Machine-learning estimates, not calculations

With estimated r2SCAN+rVV10, we obtain for LiPb(11-20) on a Nb3Si(100) substrate an ideal work of separation of 2.09 J m⁻².